# Estimates from a network trained on simulations for materials that may not exist

SbSnTe3 [P-3m1] / ML-r2SCAN+rVV10 / Debye sound velocity vD: 1.53 km s⁻¹
YMg7NbGa [P3] / ML-r²SCAN / Debye sound velocity vD: 3.22 km s⁻¹
Zr4P3Te [P6_3/mmc] / ML-r²SCAN / Debye sound velocity vD: 3.87 km s⁻¹
CoRhSb [F-43m] / ML-r²SCAN / Debye sound velocity vD: 2.62 km s⁻¹
Mg2TeS [I-42d] / ML-r2SCAN+rVV10 / Debye sound velocity vD: 2.59 km s⁻¹
AgSb4Se8 [R-3m] / ML-r2SCAN+rVV10 / Debye sound velocity vD: 1.91 km s⁻¹
Ra2Hf4FeCu12Au [P4/mmm] / ML-r²SCAN / Debye sound velocity vD: 2.04 km s⁻¹
Hf3Mg2ZnIn3Ga3 [I4_122] / ML-r²SCAN / Debye sound velocity vD: 2.79 km s⁻¹